| compound | symmetry | case | method | remark | result |
|---|---|---|---|---|---|
| Na4TlY3O8 | R-3m | - | ML-r2SCAN | - | high-frequency dielectric constant 3.7 |
| FrBiF4 | P63 | - | ML-r2SCAN | - | E_form -2.7 eV per atom |
| largely disordered PtSr–a-HfO2 interface, interfacial oxygen 4.5 nm⁻² | - | - | ML-r2SCAN | a learned potential made the glass; this method failed a lab check | effective workfunction Φ_eff 3.9 eV |
| Tl(0001)/layered boron nitride-type BN(0001) | - | - | ML-r2SCAN+rVV10 | this method failed a lab check | interface separation energy 0.3 J/m^2 |
| Na3Cd5 | I-4m2 | (112) facet | ML-r2SCAN+rVV10 | - | E_vac − E_F 3.0 eV |
| TiHf2O6 | Pnnm | - | ML-r2SCAN+U | - | estimated band gap 3.4 eV |
| Y2Zr2O5S2 | I4/mmm | - | ML-HSE06 | - | high-frequency dielectric constant 4.7 |
| LaMg3(111) (Fm-3m)/Ca2Sn(001) (Pnma) | - | - | ML-r2SCAN+rVV10 | this method failed a lab check | work of separation per unit area 1.3 J/m^2 |
| Ti2Fe13Co5Sn2 | Amm2 | - | ML-r2SCAN | - | bulk modulus K 152 GPa |
| YNi3Ga2 | P-62m | - | ML-r2SCAN | - | bulk modulus K 135 GPa |
| Sr2TcO4 | I4/mmm | - | ML-r2SCAN+U | - | estimated band gap 1.7 eV |
| N9Sb2 | C2/m | - | ML-r2SCAN | - | Drude plasma energy ħΩ_p 2.2 eV |
| GaAs0.8125P0.1875/Al0.375Ga0.625As on InAs(001) | - | - | ML-HSE06 + SOC | this method failed a lab check | valence band offset (GaAs0.8125P0.1875 relative to Al0.375Ga0.625As) 0.2 eV |
| Mg3(PO4)2 | P-1 | - | ML-r2SCANh | - | static dielectric constant ε_0 6.2 |
| Tb/AlGaSb2(001) Schottky junction | - | - | ML-r2SCAN | - | interfacial energy per unit area (γ_int) -2.4 J/m^2 |
| Ba2YGaTe5 | Cmc21 | Pr-on-Ba substitution (PrBa), under the most favorable growth conditions for the defect | ML-r2SCAN+rVV10 with HSE06 band edges | further charges may be stable | defect formation energy E^f for a mid-gap Fermi level -0.1 eV |